# Learned estimates of DFT results for known or invented materials

YNiRhSn (P21/c)
functional: ML-r2SCAN
spectral reflectance R(λ) at 633 nm: 54.0 %

Ca4Ti2SiSn2Ir2Rh3 (Cmm2)
functional: ML-r2SCAN
spectral reflectance R(λ) at 633 nm: 48.3 %

Ag2MgTi2 (P3m1)
functional: ML-r2SCAN
spectral reflectance R(λ) at 633 nm: 62.8 %

Hf5MnSn3 (P6_3/mcm)
functional: ML-r2SCAN
spectral reflectance R(λ) at 633 nm: 50.3 %

FeSiTc2 (Pmn2_1)
functional: ML-r2SCAN
spectral reflectance R(λ) at 633 nm: 60.6 %

Mg2Pt3Si (Cmmm)
functional: ML-r2SCAN
spectral reflectance R(λ) at 633 nm: 59.4 %

O2Pd7Sn (P-4m2)
functional: ML-r2SCAN
spectral reflectance R(λ) at 633 nm: 53.8 %

Ba5Sr5Pt8Au2 (Immm)
functional: ML-r2SCAN
spectral reflectance R(λ) at 633 nm: 43.6 %

Fe3Sb4Se13Zr (C2/m)
functional: ML-r2SCAN+rVV10
spectral reflectance R(λ) at 633 nm: 40.3 %

Co8Nb3Si3Y2 (P4/mmm)
functional: ML-r2SCAN
spectral reflectance R(λ) at 633 nm: 52.3 %

Ba2CoGe3Na (R-3m)
functional: ML-r2SCAN
spectral reflectance R(λ) at 633 nm: 40.3 %

As2CrNi (P-3m1)
functional: ML-r2SCAN
spectral reflectance R(λ) at 633 nm: 55.3 %

Mo2Nb3Ta2 (R-3)
functional: ML-r2SCAN
spectral reflectance R(λ) at 633 nm: 58.4 %

TmAsO (Pnma)
functional: ML-r2SCAN
spectral reflectance R(λ) at 633 nm: 48.1 %

Sc3Pd4Cd7 (C2/m)
functional: ML-r2SCAN
spectral reflectance R(λ) at 633 nm: 61.9 %

Ca2FeGaMn (I4_1/amd)
functional: ML-r2SCAN
spectral reflectance R(λ) at 633 nm: 53.8 %